Q: What does ML-r²SCAN give for Na2CrGa in P4/mmm?
A: The estimated band gap is 0.00 eV.

Task: estimate the ML-r²SCAN result for the (011) surface of Sb5AsS4 in Immm.
Answer: γ_surf 0.13 J m⁻²

Q: What does ML-HSE give for Be8BAsSe2S6 in P3m1, #156?
A: The static dielectric constant κ is 7.3.

Task: estimate the ML-r2SCAN with HSE06 band edges result for Tl_Ni in NiF2 in P4_2/mnm, #136 (growth conditions giving the lowest defect formation energy) (remark: further charges may be stable).
Answer: formation energy (EF = Eg/2) 1.91 eV

Task: estimate the ML-r²SCAN result for an isolated Si solute atom in Zn in P6_3/mmc, #194.
Answer: solution energy referenced to the solute's elemental chemical potential 0.77 eV

Q: What does ML-r²SCAN give for ordered Si1.5Ge1.5Ru4 in I4/mmm, #139?
A: The estimated band gap is 0.00 eV.

Q: What does ML-r2SCAN with HSE06 band edges give for Cl_O in LiNbO3 in R-3, #148 (growth conditions giving the lowest defect formation energy) (remark: further charges may be stable)?
A: The formation energy (EF = Eg/2) is 0.77 eV.

Task: estimate the ML-r²SCAN result for a-(SiO2)0.77(HfO2)0.16(Y2O3)0.07 (remark: a learned potential made the glass).
Answer: low-frequency dielectric constant 6.64

Q: What does ML-r2SCAN with HSE06 band edges give for Al_Ti in In2TiO5 in Pnma, #62 (growth conditions giving the lowest defect formation energy) (remark: further charges may be stable)?
A: The formation energy (EF = Eg/2) is 0.93 eV.

Q: What does ML-HSE06 with spin–orbit coupling give for the ZnxCd1−xSe (x = 0.4375)/Cd0.3125Mg0.6875S0.0625Se0.9375 heterojunction, strained to Zn0.5Cd0.5Se (001) (remark: this method failed a lab check)?
A: The conduction band offset ΔEc (positive if lower in the first layer) is 0.52 eV.

Q: What does ML-HSE give for HgAlPSe in R3m, #160?
A: The high-frequency relative permittivity is 8.1.

Q: What does ML-r²SCAN give for the (10-14) face of ScTi7Sn4N4 in R-3m, #166?
A: The E_vac − EF is 3.62 eV.